Surrogate-model predictions

{"formula": "Ba₂BiSbO₆ (101̄4) (R3̄)/KLuS₂ (101̄4) (R3̄m) junction", "xc": "estimated r2SCAN+rVV10", "interface separation energy [J/m2]": 0.89}